Learned estimates of DFT results for real and hypothetical materials (not calculations):

Formula, Symmetry, Case, Functional, Remark, Result
hexagonal Zr(0001) on top of anti-K2NiF4-type Ca₄Bi₂O(001), -, -, ML-r2SCAN+rVV10, this method failed a lab check, work per unit area to separate the interface into two free surfaces 1.4 J/m^2
SiP₃, P2₁/c, -, ML-r²SCAN, -, ΔEf -0.1 eV atom⁻¹
Mg4PtSn, C2/c, -, ML-r²SCAN, -, electron-phonon resistivity at 300 K 35 micro-ohm cm
amorphous Ge0.7Tm0.3O1.85 on GaN, -, -, ML-r2SCAN with hybrid band edges, a learned potential made the glass; this method failed a lab check; 4f levels left out, conduction-edge offset (insulator relative to the semiconductor) 1.2 eV
Y3In3CuNi3Ge3, P-3m1, (01-11) surface, ML-RPBE, -, ΔE_ads(OH) at the RPBE level -1.2 eV
Hf₅Zr₅Pd₅Ru₂Rh₃, Amm2, (001) surface, ML-RPBE, -, ΔE_ads(CO) at the RPBE level -1.5 eV
orthorhombic PtO₂(010) on top of SiO₂(110) (I-42d), -, -, ML-r2SCAN+rVV10, this method failed a lab check, work per unit area to separate the interface into two free surfaces 2.2 J/m^2
CaS₃O₁₀, P2₁/c, -, ML-r2SCANh, without LO-TO splitting, highest Γ-point phonon frequency 1430 cm⁻¹
CrZrCu2, P4/mmm, -, ML-r²SCAN, -, ΔEf 0.0 eV atom⁻¹
bcc cobalt, -, isolated Al impurity, ML-r²SCAN, -, heat of solution with respect to the pure elemental solute -1.0 eV
MnTiF4, Pbcn, -, ML-r2SCAN+U and HSE06, -, static dielectric constant ε0 8
LiZn₂AlO₄, Pmn2₁, (100) surface, ML-r²SCAN, -, IP 6.3 eV
Sr₂BiAlS₅, Cmc2₁, S antisite on the Al site, ML-r2SCAN with HSE06 band edges, further charges may be stable, charge-state transition level (+1/0) referenced to the VBM 0.7 eV
HfRhAl2, Cmcm, -, ML-r²SCAN, -, electron-phonon resistivity at 300 K 26 micro-ohm cm
CaAl₄As, P-6m2, (20-21) surface, ML-r²SCAN, -, surface energy σ 0.6 J/m^2
a-Nd₀.₇Sr₀.₃O₁.₃₅ in contact with GaN, -, -, ML-r2SCAN with hybrid band edges, a learned potential made the glass; this method failed a lab check; 4f levels left out, conduction-edge offset (insulator relative to the semiconductor) 1.3 eV
Ba₂CuSe₃, Pnma, -, ML-HSE06, -, predicted electronic band gap 0.0 eV
In₀.₆₈₇₅Ga₀.₃₁₂₅P–In₀.₂₅Ga₀.₇₅P heterointerface on GaAs(001), -, -, ML-HSE06+SOC, this method failed a lab check, valence-band edge of the first layer above that of the second layer 0.0 eV
ML GaSe in contact with ZrTe₂, -, -, ML-r2SCAN+rVV10, -, unrelaxed W_sep 0.2 J/m^2
ZrMo4P2SeO21, Imm2, -, ML-r2SCAN+D4, -, ΔEf -2.1 eV atom⁻¹
KTaO3/SrZrO3 on KTa0.5Nb0.5O3(001), -, -, an ML model of a dielectric-dependent hybrid+SOC, this method failed a lab check, valence-band edge of the first layer above that of the second layer 0.2 eV
Zn₀.₄₃₇₅Cd₀.₅₆₂₅Se–In₀.₃₁₂₅Al₀.₅Ga₀.₁₈₇₅As heterointerface on InP(001), -, -, ML-HSE06+SOC, this method failed a lab check, valence-band edge of the first layer above that of the second layer -0.7 eV
Mg₃MnV₂O₆, P2₁, -, ML-HSE06, -, predicted electronic band gap 2.9 eV
C₅H₅BF₃NO, P-1, "(3-10) surface, from the bulk band edges", ML-HSE06, -, IP 7.3 eV